Machine-learned estimates follow: all values approximate what the named method would give, and none is a calculation or measurement. Some random noise has been added.

In this work, the association energy (energy released on pairing, with all species neutral) for a pair of adjacent defects in Ga2O3 comprising C on the Ga sublattice and a single P atom replacing O at the ML-HSE06 level is 1.63 eV.
The ML-r2SCAN result for the work of separation after relaxation of La(111) deposited over Cr at a dose of 6.8e14 cm^-2 on Hf-ended orthorhombic perovskite-type SrHfO3(010) (remark: not checked against measurements) is about 0.9 J/m2.
Turning to the defect in germanium made by adding one Pt atom in an interstitial position to a cluster of four Be substituted next to a vacancy, the ML-HSE06 capture energy (drop in energy on adding one neutral interstitial to the neutral cluster) amounts to about 3.62 eV.
In this work, the relaxed adhesion energy (work per area to split the interface, minimized over which surface keeps the impurity) for Sb(0001) on wurtzite-type ZnO(10-10) with 9.9e14 atoms/cm² of Cl where the two meet (remark: not checked against measurements) at the ML-r2SCAN level is 0.17 J/m².
System: the S interstitial as a nearest neighbour of one Re atom in place of a host Si atom in SiGe; functional: ML-HSE06; neutral-pair binding energy: about 1.4 eV.
The ML-r2SCAN number for the minimum segregation energy (interface minus semiconductor interior, at the most favourable site) of an interstitial Au atom at the interface that Ge(111) forms with LaPt5 (remark: an idealized interface) is -2.4 eV.
Evaluating the defect-pair binding energy for a single Fe interstitial and substitutional Se on the O site side by side in rock-salt MgO (remark: all defects neutral) with ML-HSE06 gives 1.6 eV.
The ML-r2SCAN result for the best-site segregation energy (interface minus semiconductor interior) of an extra Al atom between lattice sites at the plane of contact between V4As3 (relaxed from COD 1527137) and Si(111) (remark: an idealized interface) is -1.9 eV.
For Sn(100) on lithium niobate-type LiNbO3(11-20) with C at 4.9 atoms per nm² where the two meet (remark: this method failed a lab check: a work of adhesion's change between two substrates), the relaxed work of adhesion at the ML-r2SCAN+rVV10 level of theory is 0.4 J/m2.
What does ML-HSE06 give for the defect-defect binding energy of an extra Zn atom between lattice sites adjacent to N substituting for O in wurtzite ZnO (remark: all defects neutral)? 2.3 eV.
The ML-HSE06 neutral complex binding energy for Nb at a site normally held by C adjacent to F on a host lattice site in C is 5.0 eV.
Q: What is the ML-HSE06 association energy (energy released on pairing, with all species neutral) for Bi at a site normally held by O and Sb on the O sublattice side by side in tetragonal SrTiO3? A: 2.0 eV.
If you need the neutral-pair binding energy for the 1NN complex of an adsorbed B atom with an adsorbed Mn atom in monolayer MoTe2, ML-HSE06 gives about 0.1 eV.
We report the ML-HSE06 pair stabilization energy (energy saved by combining two neutral defects into a neutral complex) for the 1NN complex of the Ta interstitial with substitutional Bi on the O site in rutile GeO2 as about 0.6 eV.
When the nearest-neighbour pair of a vacancy left by a missing Se atom and one Si atom in place of a host Se atom in zinc-blende ZnSe is treated with ML-HSE06, the defect-pair binding energy (all species neutral, positive for attraction) is 2.7 eV.
